According to ML-r2SCAN+U, CeOI (#129) has a bulk elastic modulus of 29 GPa.